Estimated by a model fitted to DFT

bixbyite In2O3, Sc on In's site next to Si on O's site | ML-HSE06 | binding energy of the complex formed via Sc_In(0) + Si_O(0) → Sc_In–Si_O(0): 0.17 eV
wurtzite AlN, complex of gallium replacing an aluminum atom and a sodium interstitial | ML-estimated HSE06 (remark: shallow levels aren't counted) | +1/-1 ionization level above the VBM: 5.26 eV
zinc-blende ZnSe, extra Cr atom between lattice sites directly beside La substituting for Zn | ML-HSE06 (remark: shallow levels aren't counted) | transition level for +3/+2 relative to the VBM: 0.17 eV
hafnon (HfSiO4), nearest-neighbor pair of an extra, interstitial Cu atom and a Na_Hf substitution | ML-estimated HSE06 (remark: shallow levels aren't counted) | +2/+1 charge-state transition energy above the VBM: 0.46 eV
monoclinic ZrO2, Cu on Zr's site next to interstitial Cl | surrogate HSE06 | charge-conserving binding energy for Cu_Zr(-2) + Cl_i(0) → Cu_Zr–Cl_i(-2): 1.56 eV
β-Si3N4, complex of tin replacing a silicon atom and zirconium in place of one silicon atom | surrogate HSE06 | binding energy (positive if they attract) (Sn_Si(-2) + Zr_Si(0) → Sn_Si–Zr_Si(-2)): 0.48 eV
rutile TiO2, one Mg atom in place of a host Ti atom directly beside the F_i defect | ML-HSE06 (remark: shallow levels aren't counted) | E(-2/-3) − E_VBM: 0.87 eV
ZrSiO4 (I41/amd), Br migration by the interstitial mechanism, zircon-type, charge -1 | surrogate r2SCAN | rate-limiting migration barrier: 0.15 eV
monoclinic HfO2 (P21/c), Sc on Hf's site next to Si on Hf's site | ML-predicted HSE06 (remark: shallow levels aren't counted) | energy of the +1/0 transition above the valence band top: 0.5 eV
bixbyite Sc2O3, F interstitial beside a N_O substitution | ML-estimated HSE06 (remark: shallow levels aren't counted) | location of ε(+4/+3) above the valence band edge: 0.5 eV
SiGe, ordered as zinc blende (the real alloy is random), S on the Si sublattice next to P occupying one Ge site | ML-predicted HSE06 (remark: shallow levels aren't counted) | ε(+1/0) referenced to the valence band edge: 0.92 eV
Al2O3 (C2/m), Co interstitial with charge +1, θ-phase | surrogate HSE06 | migration enthalpy: 0.28 eV